In0.5625Al0.4375As0.1875P0.8125/In0.5Al0.5As0.5Sb0.5 heterojunction grown on GaSb(110) by ML-HSE06+SOC (remark: this method failed a lab check) -> valence band offset ΔEv (positive if lower in the second layer) -0.4 eV
AlxGa1−xSb (x = 0.8125)/In0.5625Al0.4375As0.125Sb0.875 heterojunction grown on InAs(001) by ML-HSE06+SOC (remark: this method failed a lab check) -> valence band offset ΔEv (positive if lower in the second layer) -0.2 eV
In0.125Al0.8125Ga0.0625As/Al0.5625Ga0.4375As on GaAs(110) by ML-HSE06+SOC (remark: this method failed a lab check) -> valence band offset ΔEv (positive if lower in the second layer) -0.1 eV
AlSb/In0.9375Al0.0625As0.9375Sb0.0625 heterojunction grown on GaSb(110) by ML-HSE06+SOC (remark: this method failed a lab check) -> valence band offset ΔEv (positive if lower in the second layer) 0.2 eV
GaAs1−xSbx (x = 0.75)/InxAl1−xAs (x = 0.0625) heterojunction grown on AlAs0.8125Sb0.1875(001) by ML-HSE06+SOC (remark: this method failed a lab check) -> valence band offset ΔEv (positive if lower in the second layer) 1.3 eV
Hg0.1875Cd0.0625Mg0.75S0.875Se0.125/AlxGa1−xAs (x = 0.25) heterojunction grown on GaAs(001) by ML-HSE06+SOC (remark: this method failed a lab check) -> valence band offset ΔEv (positive if lower in the second layer) -1.6 eV
GaAs/In0.6875Ga0.3125P on AlAs0.5625Sb0.4375(110) by ML-HSE06+SOC (remark: this method failed a lab check) -> valence band offset ΔEv (positive if lower in the second layer) 0.5 eV
ZnxCd1−xS (x = 0.5625)/Ge heterojunction grown on InP(001) by ML-HSE06+SOC (remark: this method failed a lab check) -> valence band offset ΔEv (positive if lower in the second layer) -1.8 eV
In0.25Ga0.75As0.6875Sb0.3125/InxGa1−xSb (x = 0.375) heterojunction grown on GaSb(001) by ML-HSE06+SOC (remark: this method failed a lab check) -> valence band offset ΔEv (positive if lower in the second layer) -0.3 eV
Zn0.625Mg0.375S/Ge0.96875Sn0.03125 on ZnSe0.9375Te0.0625(001) by ML-HSE06+SOC (remark: this method failed a lab check) -> valence band offset ΔEv (positive if lower in the second layer) -2.3 eV
ZnxCd1−xSe (x = 0.1875)/In0.8125Al0.1875As0.75Sb0.25 heterojunction grown on Zn0.625Cd0.375Se(001) by ML-HSE06+SOC (remark: this method failed a lab check) -> valence band offset ΔEv (positive if lower in the second layer) -1.1 eV
GaAs0.25Sb0.75/Al0.1875Ga0.8125Sb on InAs(001) by ML-HSE06+SOC (remark: this method failed a lab check) -> valence band offset ΔEv (positive if lower in the second layer) 0.0 eV
In0.25Al0.5Ga0.25Sb/Zn0.75Cd0.25Se0.1875Te0.8125 on GaSb(001) by ML-HSE06+SOC (remark: this method failed a lab check) -> valence band offset ΔEv (positive if lower in the second layer) 0.7 eV
Al0.8125Ga0.1875N/In0.1875Al0.375Ga0.4375N on Al0.35Ga0.65N(0001) by ML-HSE06+SOC (remark: this method failed a lab check) -> valence band offset ΔEv (positive if lower in the second layer) -0.5 eV
AlAs1−xSbx (x = 0.5)/In0.875Al0.125As0.625P0.375 heterojunction grown on InAs(001) by ML-HSE06+SOC (remark: this method failed a lab check) -> valence band offset ΔEv (positive if lower in the second layer) 0.1 eV
AlAs0.75P0.25/In0.25Al0.1875Ga0.5625P on GaAs(001) by ML-HSE06+SOC (remark: this method failed a lab check) -> valence band offset ΔEv (positive if lower in the second layer) -0.1 eV
InP/InAs1−xSbx (x = 0.25) heterojunction grown on ZnTe(001) by ML-HSE06+SOC (remark: this method failed a lab check) -> valence band offset ΔEv (positive if lower in the second layer) -0.6 eV
HgxCd1−xTe (x = 0.6875)/GaAs1−xSbx (x = 0.5) heterojunction grown on AlP0.3125Sb0.6875(110) by ML-HSE06+SOC (remark: this method failed a lab check) -> valence band offset ΔEv (positive if lower in the second layer) 0.3 eV
In0.0625Al0.75Ga0.1875Sb/In0.875Ga0.125As0.875Sb0.125 on AlAs0.25Sb0.75(001) by ML-HSE06+SOC (remark: this method failed a lab check) -> valence band offset ΔEv (positive if lower in the second layer) 0.3 eV
In0.5Ga0.5As0.875P0.125/ZnxMg1−xSe (x = 0.875) heterojunction grown on GaAs(001) by ML-HSE06+SOC (remark: this method failed a lab check) -> valence band offset ΔEv (positive if lower in the second layer) 1.1 eV
Al0.1875Ga0.8125As/Si0.71875Ge0.28125 on Ge(110) by ML-HSE06+SOC (remark: this method failed a lab check) -> valence band offset ΔEv (positive if lower in the second layer) -0.2 eV
In0.4375Ga0.5625As/In0.1875Al0.8125As0.6875Sb0.3125 on AlAs0.25Sb0.75(001) by ML-HSE06+SOC (remark: this method failed a lab check) -> valence band offset ΔEv (positive if lower in the second layer) 0.2 eV
GaSb/In0.375Al0.4375Ga0.1875Sb heterojunction grown on InAs(001) by ML-HSE06+SOC (remark: this method failed a lab check) -> valence band offset ΔEv (positive if lower in the second layer) 0.1 eV
InxAl1−xSb (x = 0.625)/AlAs heterojunction grown on GaSb(001) by ML-HSE06+SOC (remark: this method failed a lab check) -> valence band offset ΔEv (positive if lower in the second layer) 0.9 eV
GaAs1−xSbx (x = 0.4375)/InxGa1−xAs (x = 0.9375) heterojunction grown on In0.4375Ga0.5625As(001) by ML-HSE06+SOC (remark: this method failed a lab check) -> valence band offset ΔEv (positive if lower in the second layer) 0.2 eV
CdSe/In0.0625Ga0.9375As0.5Sb0.5 heterojunction grown on InAs(001) by ML-HSE06+SOC (remark: this method failed a lab check) -> valence band offset ΔEv (positive if lower in the second layer) -1.3 eV
GaAs/In0.0625Ga0.9375As0.4375P0.5625 heterojunction grown on GaP(001) by ML-HSE06+SOC (remark: this method failed a lab check) -> valence band offset ΔEv (positive if lower in the second layer) 0.3 eV
InxGa1−xAs (x = 0.5)/GaAs heterojunction grown on GaAs(001) by ML-HSE06+SOC (remark: this method failed a lab check) -> valence band offset ΔEv (positive if lower in the second layer) 0.2 eV
AlxGa1−xP (x = 0.625)/InxGa1−xP (x = 0.3125) heterojunction grown on GaAs(001) by ML-HSE06+SOC (remark: this method failed a lab check) -> valence band offset ΔEv (positive if lower in the second layer) -0.2 eV
In0.875Ga0.125As0.5625Sb0.4375/InxAl1−xSb (x = 0.5) heterojunction grown on InAs(001) by ML-HSE06+SOC (remark: this method failed a lab check) -> valence band offset ΔEv (positive if lower in the second layer) -0.1 eV
In0.25Ga0.75As0.75Sb0.25/InxAl1−xP (x = 0.3125) heterojunction grown on GaAs(001) by ML-HSE06+SOC (remark: this method failed a lab check) -> valence band offset ΔEv (positive if lower in the second layer) 1.3 eV
Ge/InAs1−xPx (x = 0.875) heterojunction grown on In0.75Al0.25As(001) by ML-HSE06+SOC (remark: this method failed a lab check) -> valence band offset ΔEv (positive if lower in the second layer) 1.0 eV